Surrogate-model predictions (not first-principles results)

Q: What does ML-DFT (r2SCAN) give for a neutral O-site vacancy (V_O) in Co3Nb7O20 [Cmmm]?
A: The total magnetic moment difference (cell with one vacancy minus perfect cell) is -0.003 μ_B.

Task: estimate the ML-r2SCAN+rVV10 result for Bi4Te7Y [P-3m1].
Answer: bandwidth of hyperbolic dispersion 0.000 eV

Task: estimate the ML-DFT (r2SCAN) result for Si3V7 [I4].
Answer: μ0M 0.032 T

Q: What does ML-r2SCAN+rVV10 shifted to the HSE06 gap give for H28O9S5Se22Si2 [P-3m1]?
A: The Abbe value is 9.1.

Task: estimate the ML-r2SCAN+rVV10 result for BiInSe3 [R3m].
Answer: hole effective mass mh* in the (001) plane 0.71 m0

Task: estimate the ML-r2SCAN+rVV10 result for BaHgKSb [P4/nmm].
Answer: vibrational free energy F_vib at T = 200 K -37.1 meV/atom

Q: What does ML-r2SCAN+U give for SrCo3S6 [C2]?
A: The elastic modulus (E) is 66 GPa.

Q: What does ML-r2SCAN+rVV10 give for NiNbS4 [C2/m]?
A: The absorptive part of the interband relative permittivity at 1 eV is 12.5.

Task: estimate the ML-r2SCAN+SOC result for Cs5O6Os [C2].
Answer: spin-orbit-induced spin splitting in the conduction band 3.5 meV

Task: estimate the ML-DFT (r2SCAN) result for GaRhRuV [Pmmm].
Answer: absorptive part of the interband relative permittivity at 1.5 eV 31.2

Q: What does ML-DFT (r2SCAN) give for Al2AuGaSc4 [Pm]?
A: The DOS at EF is 0.638 per eV per atom.

Q: What does ML-DFT (r2SCAN) give for AgBeCa3In2RhSc [P2/m]?
A: The absorptive part of the interband relative permittivity at 0.5 eV is 60.

Q: What does ML-DFT (r2SCAN) give for RhCuZn2 [P4/mmm]?
A: The optical reflectivity R at 550 nm is 52.8 %.

Q: What does ML-r2SCAN+rVV10 give for In4MnScTe8Y2 [Pc]?
A: The B/G ratio is 2.00.

Task: estimate the ML-HSE06+SOC result for In0.125Al0.6875Ga0.1875N/Al0.4375Ga0.5625N on GaN(10−10).
Answer: estimated bandgap of the first layer 3.86 eV

Task: estimate the ML-DFT (r2SCAN) result for Mg2OSe [P3m1].
Answer: peak electromechanical coupling k² of the shear thickness mode 15.8 %